Approximate values from a learned model for real and hypothetical materials (not simulated directly).

Task: estimate the ML-HSE06 + spin-orbit coupling result for the InGaAs (In content 81.25%)/Zn0.25Cd0.1875Hg0.5625S heterojunction, strained to InAs0.75P0.25 (001) (remark: this method failed a lab check).
Answer: conduction band offset of Zn0.25Cd0.1875Hg0.5625S with respect to In0.8125Ga0.1875As -0.10 eV

Task: estimate the ML-r2SCAN+U+rVV10 result for monoclinic MoF4 in P21/c, No. 14 (remark: without LO-TO splitting).
Answer: highest-frequency Γ mode without LO–TO splitting 705 cm^-1

Q: What does ML-r2SCAN meta-GGA give for orthorhombic AlCdCuTe3 in C2221, No. 20?
A: The formation energy per atom is -0.45 eV per atom.

Q: What does ML-DD-RSH-CAM give for a cobalt antisite on the silicon site in triclinic Co2SiO5 in P-1, No. 2 (remark: further charges may be stable)?
A: The acceptor ionization energy (0/−1) is 1.64 eV.

Q: What does ML-r2SCAN meta-GGA give for Co as a dilute alloying solute in hexagonal V in P63/mmc, No. 194?
A: The solution energy E_sol (elemental solute reference) is -0.10 eV.

Q: What does ML-r2SCAN meta-GGA give for orthorhombic NbLaBrO3F in Pna21, No. 33?
A: The effective mass (holes) is 1.98 mₑ.

Q: What does ML-r2SCAN, quasi-harmonic to first order give for orthorhombic PdLaAs in Pmm2, No. 25?
A: The average linear CTE at 300 K (r2SCAN) is 11.3 ppm/°C.

Task: estimate the ML-r2SCAN meta-GGA result for SbInHf2O8 in P2.
Answer: modulus of elasticity in shear 79 GPa